Rough figures, taken from calculations and perturbed at random.

What does approximate r2SCAN+rVV10 with HSE06 band edges give for the VBO (WSTe − LaOCl) of monolayer LaOCl stacked on monolayer WSTe (remark: this method failed a lab check: barrier for holes)? 3.75 eV.
As for a vacancy of Sr next to a vacancy of Sr in tetragonal SrTiO3 (I4/mcm) (remark: sensitive to the host's soft mode; the perfect host can distort, which the reference lacks; the host may rearrange around v_Sr–v_Sr(-1)), the metastable E(-1/-2) - E_VBM with approximate hybrid DFT (HSE06) comes out at about 0.9 eV.
We report the approximate HSE06 + spin-orbit coupling VBO (GaAs0.3125Sb0.6875 − In0.25Al0.75Sb) for the junction between GaAs0.3125Sb0.6875 and In0.25Al0.75Sb on GaSb(001) as about 0.3 eV.
For a system consisting of a W–Ba defect pair (W_Hf–Ba_Hf) in m-hafnium oxide (remark: some electrons of Ba_Hf–W_Hf(-3) may be the host's own; some electrons of W_Hf(-3) may be the host's own), the approximate hybrid DFT (HSE06) complex binding energy (positive if bound) for n-type limit, EF = Ec is about -0.9 eV.
What does approximate DFT (r2SCAN) give for the formation energy of a vacancy of diffusion of the Ti_Rh-V_Rh complex in fcc rhodium? about 2.10 eV.
